Cu2GaAlSe2(AsSe4)2 in P2_1 | ML-DFT (r2SCAN) | electron band mass 1.13 m₀
La2NiGe8 in P4/mmm | ML-DFT (r2SCAN) | plasma energy 4.68 eV
Y5LiTe4 in I4/m, neutral Te vacancy, Te-rich | ML-DFT (r2SCAN) | defect formation energy 4.12 eV
amorphous Y0.9Al0.1O0.91N0.39/4H-SiC interface | ML-r²SCAN with hybrid band edges (remark: a learned potential made the glass; this method failed a lab check) | CBO (insulator relative to the semiconductor) -0.20 eV
Ru3Rh on amorphous Al2O3 | ML-DFT (r2SCAN) (remark: a learned potential made the glass; this method failed a lab check) | eWF 4.60 eV
Bi4Ge5OsO18 in P1 | ML-DFT (r2SCAN) | hole eff. mass 9.2 m₀
Sr0.5Ca0.5Zr0.75Hf0.25O3/YScO3 heterostructure (substrate: NaTa0.25Nb0.75O3(001)) | an ML model of a dielectric-dependent hybrid + SOC (remark: this method failed a lab check) | VBO (first layer relative to the second layer) -0.57 eV
PbGd4Se3 in R-3m | ML-r²SCAN+rVV10 (remark: without LO-TO splitting) | highest Γ-point phonon frequency 189 cm⁻¹
WSe2 (0001) with an As2Te3 (001) overlayer | ML-r²SCAN+rVV10 (remark: this method failed a lab check) | ideal work of separation (W_sep) 0.26 J m⁻²
single-layer MoSSe (Se side down) on a Sc (0001) electrode | ML-r²SCAN+rVV10 with HSE06 band edges (remark: this method failed a lab check) | barrier height Φ_Bn 0.68 eV
SrAuAl6 in P4/mmm | ML-DFT (r2SCAN) | resistivity ρ at 300 K 14.6 μΩ-cm
ZnAlO(BO3) in P-4n2 | ML-HSE06 with spin-orbit coupling where it matters, over all directions | electron band mass 0.47 m₀